A fitted model's guesses.

Na2Ca2H3Cl3 (space group P-3m1), (0001) surface; ML-r2SCAN+rVV10; surface energy per unit area 0.20 J/m^2
Pb(111)/1L-arsenene junction; ML-r2SCAN+rVV10 with HSE06 band edges (remark: this method failed a lab check); Schottky barrier height for electrons 0.59 eV
IrV2Nb (space group Ama2), Va_Ir migration, path: the easiest; ML-r2SCAN on a learned potential's paths; activation energy for migration 2.80 eV
Ti9Li4O20 (space group C2); ML-r²SCAN; hole effective mass 9.0 m_e
a-ZrO2 covered by crystalline NiW; ML-r²SCAN (remark: a learned potential made the glass; this method failed a lab check); gate electrode EWF 4.06 eV
KNiH9C2O10(1-11) surface (space group P-1), from the bulk band edges; ML-r2SCAN+U; ionization potential (IP) 6.11 eV
SrVP2O8(110) surface (space group Cmm2), from the bulk band edges; ML-r²SCAN; ionization potential (IP) 6.64 eV
interface of Ge0.4375Si0.5625 with Ge0.1875Si0.8125 on Si0.5Ge0.5(001); ML-HSE06+SOC (remark: this method failed a lab check); conduction band step from Si0.5625Ge0.4375 to Si0.8125Ge0.1875 -0.24 eV
Pt3Ge2Se (space group Pnma), (011) surface; ML-r2SCAN+rVV10; vacuum work function 4.99 eV
Cd3ThP2Se2 (space group R3m); ML-HSE; estimated electronic band gap 1.88 eV
Pt8Ba3K (space group R3m); ML-r²SCAN; estimated electronic band gap 0.00 eV
WScO4 (space group R-3); ML-r2SCAN+U and HSE06; static ε_r 29.3
K3CaFe6Bi2Se13 (space group Cmcm); ML-r²SCAN (remark: without LO-TO splitting); highest Γ-point phonon frequency 292 cm-1
LiCo4SbN2 (space group P4mm); ML-r²SCAN (remark: without LO-TO splitting); highest Γ-point phonon frequency 737 cm-1
a-Si0.91Zr0.09ON0.667; ML-r2SCAN+rVV10 (remark: a learned potential made the glass); Young's modulus (Y) 136 GPa
eulytite-type Bi4Ge3O12(110)/chalcopyrite AgAlTe2(101) heterostructure; ML-r2SCAN+rVV10 with HSE06 band edges; valence band step from AgAlTe2 to Bi4Ge3O12 -2.34 eV